Rough figures, taken from calculations and perturbed at random

Formula & Space group & System & Method & Remark & Result \\
\hline
magnesium oxide (MgO) & Fm$\bar{3}$m, cubic & F–Sc defect pair (F$_{O}$–Sc$_{Mg}$) & approximate hybrid DFT (HSE06) & - & binding energy of the complex (positive = bound) for neutral pair from neutral constituents 0.54 eV \\
diamond (C) & - & B–N defect pair (B$_{C}$–N$_{C}$) & approximate hybrid DFT (HSE06) & - & binding energy of the complex (positive = bound) for (B$_{C}$-N$_{C}$)[-1] from B$_{C}$[-1] + N$_{C}$[0] 0.54 eV \\
zinc-blende SiGe & F-43m & vacancy of Ge next to interstitial F, an ordered alloy & approximate hybrid DFT (HSE06) & v_Ge–F_i(+1) can rearrange into a lower defect; v_Ge–F_i can rearrange into a lower defect; v_Ge(0) can rearrange into a lower defect; F_i(+1) can rearrange into a lower defect; F_i can rearrange into a lower defect & binding energy of the complex (positive = bound) for p-type limit, E$_{F}$ = E$_{v}$ 2.61 eV \\
sapphire (Al$_{2}$O$_{3}$) & - & C–Mg defect pair (C$_{O}$–Mg$_{Al}$) & approximate hybrid DFT (HSE06) & C_O–Mg_Al(-3) has rearranged away from the named sites & triple acceptor level (-2/-3) above E$_{v}$ 4.37 eV \\
4H-SiC & - & F–Ge defect pair (F$_{C}$–Ge$_{Si}$) & approximate hybrid DFT (HSE06) & - & acceptor level (0/-1) above E$_{v}$ 2.92 eV \\
beta-Si3N4 & P63/m & Mg on Si's site next to Mg on Si's site & approximate hybrid DFT (HSE06) & - & triple acceptor level (-2/-3) above E$_{v}$ 2.63 eV \\
hafnium oxide (HfO$_{2}$) & Pca2$_{1}$, orthorhombic & Si–vacancy defect pair (Si$_{Hf}$–V$_{O}$) & approximate hybrid DFT (HSE06) & - & binding energy of the complex (positive = bound) for (Si$_{Hf}$-V$_{O}$)[-4] from Si$_{Hf}$[-2] + V$_{O}$[-2] 0.88 eV \\
zinc blende ZnSe & - & Cr$_{i}$ migration, q = +1, unpaired electrons: 5 & approximate hybrid DFT (HSE06) & - & 3D migration barrier 0.41 eV \\